1. TiSb2(110) [I4/mcm]/Al(100) [Fm-3m] stack: ML-r2SCAN+rVV10 (remark: this method failed a lab check) W_sep 1.77 J m⁻²
2. Hf(0001) [P6_3/mmc]/Zr5Ge3(10-10) [P6_3/mcm] stack: ML-r2SCAN+rVV10 (remark: this method failed a lab check) W_sep 3.84 J m⁻²
3. F-43m AlSb(110) on Fm-3m LiBr(100): ML-r2SCAN+rVV10 (remark: this method failed a lab check) W_sep 0.17 J m⁻²
4. MoS2(0001) [R3m]/BaPdS2(110) [Cmcm] stack: ML-r2SCAN+rVV10 (remark: this method failed a lab check) W_sep 0.38 J m⁻²
5. SrTe(100) [Fm-3m]/SrMg2Bi2(10-11) [P-3m1] stack: ML-r2SCAN+rVV10 (remark: this method failed a lab check) W_sep 0.66 J m⁻²
6. Zr5Ge3(0001) [P6_3/mcm]/RuSi(110) [P2_13] stack: ML-r2SCAN+rVV10 (remark: this method failed a lab check) W_sep 3.90 J m⁻²
7. Ba4Ta2O9(0001) [P6_3/m]/ZnAl2S4(100) [Fd-3m] stack: ML-r2SCAN+rVV10 (remark: this method failed a lab check) W_sep 0.58 J m⁻²
8. Ni3Sn4(20-1) [C2/m]/Sb2AsS2(20-1) [C2/m] stack: ML-r2SCAN+rVV10 (remark: this method failed a lab check) W_sep 0.85 J m⁻²